Compound; Symmetry; Case; Method; Remark; Result
TiCr2/ZnO(10-10) stack; -; -; ML-r2SCAN with HSE06 band edges; this method failed a lab check; electron barrier -0.13 eV
InGaN (37.5% In)/AlGaN (18.75% Al) grown on GaN(0001); -; -; ML-HSE06 with spin–orbit coupling; this method failed a lab check; hole barrier from the first layer into the second 0.55 eV
monoclinic TiSi3O9; C2/m; -; ML-HSE06, on the structure from r2SCAN+U; -; electronic permittivity 2.61
MnF2·2H2O; C2/m; -; ML-r2SCAN+U and HSE06; -; static permittivity 6.38
monoclinic SeOF2; P21; -; ML-r2SCAN+rVV10; -; mean linear thermal expansion at 300 K 28.8 ppm/K
amorphous S19Se54Bi27; -; -; ML-r²SCAN; a learned potential made the glass; static dielectric constant 21.4
cubic Cs14As2Pd3S13; Fm-3m; at a temperature of 300 K; ML-r2SCAN+rVV10; -; isotopically pure lattice thermal conductivity 0.41 W/(m K)
In0.5625Ga0.4375As0.5Sb0.5/GaSb on InAs(001); -; -; ML-HSE06 with spin–orbit coupling; this method failed a lab check; hole barrier from the first layer into the second -0.22 eV
cubic CaSe(100)/tetragonal CuInS2(101) heterostructure; -; -; ML-r2SCAN+rVV10 with HSE06 band edges; -; valence offset (film less substrate) -0.27 eV
rhombohedral CuSbS2; R-3; -; ML-r²SCAN; -; energy of formation -0.26 eV/atom
monoclinic Ba5RbTi4O15; Cm; -; ML-HSE; -; estimated band gap 1.06 eV
a-Y0.6Si0.4O1.24P0.31/4H-SiC heterojunction; -; -; ML-r2SCAN with hybrid band edges; "a learned potential made the glass; this method failed a lab check"; electron barrier 1.05 eV
tetragonal Co2Ir4CuAu; P4mm; -; ML-r²SCAN; -; estimated band gap 0.00 eV
orthorhombic LiBi3O4I2; Amm2; Cl on the O site (Cl_O); an ML model of the study of a defect (r2SCAN, against HSE06's band edges); further charges may be stable; defect's formation energy in mid-gap, under the growth that favours it 1.55 eV
V3Ge/6H-SiC(0001) stack; -; -; ML-r2SCAN with HSE06 band edges; this method failed a lab check; electron barrier 0.68 eV
monoclinic Na2InAlSn4; P21; -; ML-r²SCAN; without LO-TO splitting; top optical phonon 263 cm-1